Be₄Tl₅V₃O₁₆ [Pm] by ML-r²SCAN+U -> net moment 0.000 μB/atom